Estimates, from a fitted model

Room-temperature ML-estimated Debye θ of MgOs4P12: 415 kelvins
Room-temperature ML-estimated Debye θ of FeCs10N2OF5: 188 kelvins
Room-temperature ML-estimated Debye θ of YbRu: 222 kelvins
Room-temperature ML-estimated Debye θ of CaTa2Al40V4: 426 kelvins
Room-temperature ML-estimated Debye θ of Hf(SeO4)2: 343 kelvins
Room-temperature ML-estimated Debye θ of Ba0.25Ca0.75Cu1.86P2: 335 kelvins
Room-temperature ML-estimated Debye θ of Zn0.02Pt0.98: 240 kelvins
Room-temperature ML-estimated Debye θ of Ta3Ir: 305 kelvins
Room-temperature ML-estimated Debye θ of Li2BIr3: 350 kelvins
Room-temperature ML-estimated Debye θ of La3Cu2B2As3: 296 kelvins
Room-temperature ML-estimated Debye θ of SrAg2As2: 225 kelvins